Machine-learning estimates, not calculations

Crystal	Symmetry	System	Method	Remark	Result
monoclinic HfO2	P21/c	Nb on Hf's site next to interstitial Hf	ML-hybrid DFT (HSE06)	shallow levels aren't counted	(2−/−) double acceptor level below the conduction band 0.27 eV
4H-carborundum	No. 186	interstitial fluorine atom adjacent to an interstitial potassium atom	estimated hybrid DFT (HSE06)	shallow levels aren't counted	(0/2+) transition level below the conduction band 2.59 eV
red copper oxide	No. 224	carbon-on-oxygen substitution adjacent to a carbon-on-oxygen substitution	ML-hybrid DFT (HSE06)	shallow levels aren't counted	(+/2+) double donor level below the conduction band 1.97 eV
wurtzite GaN	P63mc	K on Ga's site next to S on N's site	surrogate hybrid DFT (HSE06)	shallow levels aren't counted	(0/+) donor level below the conduction band 2.36 eV
zincite (zinc monoxide)	-	selenium-on-oxygen substitution adjacent to a native oxygen interstitial	ML-predicted hybrid DFT (HSE06)	shallow levels aren't counted	(0/+) donor level below the conduction band 1.74 eV
α-quartz silicon(IV) oxide	-	aluminum-on-silicon substitution adjacent to antisite oxygen on the silicon sublattice	ML-predicted hybrid DFT (HSE06)	shallow levels aren't counted	(2−/−) double acceptor level below the conduction band 2.01 eV
rhombohedral LaAlO3	R-3c	Y on Al's site next to Zr on La's site	ML-hybrid DFT (HSE06)	shallow levels aren't counted	(+/2+) double donor level below the conduction band 5.09 eV
zinc blende indium monophosphide	-	silver-on-indium substitution adjacent to a gallium-on-phosphorus substitution	ML-hybrid DFT (HSE06)	shallow levels aren't counted	(0/2+) transition level below the conduction band 0.67 eV
anatase titanium(IV) oxide	-	tungsten-on-titanium substitution adjacent to an interstitial nickel atom	ML-hybrid DFT (HSE06)	shallow levels aren't counted	(3+/4+) transition level below the conduction band 1.44 eV